{"compound": "largely disordered Pb3Ti/ZrO2", "method": "ML-DFT-r2SCAN", "remark": "a learned potential made the glass; this method failed a lab check", "effective work function (EWF) [eV]": 3.9}
{"compound": "AuHf/Al2O3", "method": "ML-DFT-r2SCAN", "remark": "a learned potential made the glass; this method failed a lab check", "effective work function (EWF) [eV]": 3.8}
{"compound": "crystalline NbLaN2/Al2O3", "method": "ML-DFT-r2SCAN", "remark": "a learned potential made the glass; this method failed a lab check", "effective work function (EWF) [eV]": 3.3}
{"compound": "largely disordered AlZn/ZrO2", "method": "ML-DFT-r2SCAN", "remark": "a learned potential made the glass; this method failed a lab check", "effective work function (EWF) [eV]": 3.6}
{"compound": "crystalline Ti3Ir on amorphous ZrO2 with 7 O/nm² between them", "method": "ML-DFT-r2SCAN", "remark": "a learned potential made the glass; this method failed a lab check", "effective work function (EWF) [eV]": 3.7}
{"compound": "crystalline NbScN2/Al2O3", "method": "ML-DFT-r2SCAN", "remark": "a learned potential made the glass; this method failed a lab check", "effective work function (EWF) [eV]": 3.3}
{"compound": "crystalline NiW on amorphous Al2O3 with 2 O/nm² between them", "method": "ML-DFT-r2SCAN", "remark": "a learned potential made the glass; this method failed a lab check", "effective work function (EWF) [eV]": 4.5}
{"compound": "Mg3W/Al2O3", "method": "ML-DFT-r2SCAN", "remark": "a learned potential made the glass; this method failed a lab check", "effective work function (EWF) [eV]": 3.4}